Estimates, from a fitted model

For each compound: ML-estimated unit-cell parameter a [nm]; ML-estimated highest zone-center phonon frequency [cm⁻¹]; ML-estimated thermal conductivity [W/(m K)]; ML-estimated formation enthalpy [eV atom⁻¹]; ML-estimated modulus of rigidity [gigapascals]
tetragonal Ti$_{1.02}$Al$_{1.974}$Si$_{0.0054}$P$_{0.0006}$ (I4$_1$/amd) 0.3767, 370, 33.3, -0.43, 81
NdAl2Au (P4/nmm) 0.5886, 320, 16.8, -0.69, 46.7
hexagonal ErSb$_{1.94}$Hg$_{0.06}$ (P6/mmm) 0.641, 170, 8.8, -0.77, 33.1
Cs2NaLaF6 (Fm-3m) 0.938, 430, 0.98, -3.59, 17.3
tetragonal NiH$_{1.84}$Cl$_{0.16}$ (P4$_2$/mnm) 0.5518, 1600, 18.3, -0.08, 38.7
tetragonal CaMn$_2$H$_2$ (calcium manganese hydride) (I4/mmm) 0.4079, 1000, 5.0, -0.34, 44.6
cubic ZrPt$_4$In intermetallic (F$\bar{4}$3m) 0.753, 230, 7.9, -0.82, 74
hexagonal CrPdS (chromium palladium sulfide) (P$\bar{6}$2m) 0.6279, 360, 1.82, -0.59, 36.3